trigonal CaTi4Al2Zn7Ir in P-3m1, no. 164 / ML-r2SCAN / spectral position of the reflectivity minimum: 436 nm